Machine-learning estimates, not calculations

With ML-HSE06, we obtain for Si substituting for Ga next to one Fe atom in place of a host Ga atom in β-Ga2O3 [C2/m] a neutral binding energy of 0.86 eV. Calculations on Si replacing a B atom next to a Li_i interstitial in zinc-blende BAs with ML-HSE06 (remark: shallow levels aren't counted) yield a +2/0 level, VBM-referenced of 1.58 eV. With ML-estimated HSE06, we obtain for a nearest-neighbor pair of a vacant oxygen site and substitutional lithium on the hafnium sublattice in monoclinic HfO2 [P21/c] a pair binding energy at total charge -1 of 2.6 eV. Calculations on the complex formed by an interstitial vanadium atom and a substitutional Bi dopant in diamond cubic Si [Fd-3m] with ML-predicted HSE06 yield a binding energy (energy cost of separating the pair) for (Bi_Si–vanadium_i) (q = 0) formed from Bi_Si (q = 0) + vanadium_i (q = 0) of 0.55 eV. Calculations on a complex of a carbon atom occupying a silicon site and a W_C substitution in 3C-SiC with ML-estimated HSE06 (remark: shallow levels aren't counted) yield a (+2/+1) level measured from the valence band maximum of 1.23 eV. With surrogate HSE06, we obtain for a F atom occupying a N site next to interstitial Li in wurtzite GaN [P63mc] (remark: shallow levels aren't counted) a +3/+1 level relative to the VBM of 1.96 eV. With ML-predicted HSE06, we obtain for interstitial Mn next to interstitial N in wurtzite AlN (remark: shallow levels aren't counted) a transition level above valence band (+3/+2) of 0.93 eV. With surrogate HSE06, we obtain for a nearest-neighbor pair of Ti substituting for Ga and S on the As site in zinc-blende GaAs (remark: shallow levels aren't counted) an energy of the +1/0 transition above the valence band top of 1.24 eV.